crystal, symmetry, case, functional, work function [eV]
(110)-oriented LiInGe surface, No. 216, -, ML-r²SCAN, 3.8
(010)-oriented TiCo3Al2 surface, No. 65, -, ML-r²SCAN, 4.7
Sc9Gd4N14, P-1, (03-1) surface, ML-r²SCAN, 4.1
(10-10)-oriented Ti6Sn2O surface, No. 164, -, ML-r²SCAN, 4.2